Estimates for ideal, clean interfaces

| formula | functional | remark | result |
|---|---|---|---|
| Al(001) on MgF2(101) (rutile structure) | ML-estimated r2SCAN+rVV10 | this method failed a lab check: a work of adhesion's change between two substrates | ideal work of separation (W_sep) 0.34 J/m^2 |
| cubic TmMg(100) deposited on cubic HfW2(110) | ML-estimated r2SCAN+rVV10 | - | separation work 3.69 J/m^2 |
| hexagonal LaGa2(0001) deposited on cubic TbMg(100) | ML-estimated r2SCAN+rVV10 | - | separation work 2.38 J/m^2 |
| orthorhombic Hf3AlN(001) deposited on tetragonal Nb5Si3(101) | ML-estimated r2SCAN+rVV10 | - | separation work 4.04 J/m^2 |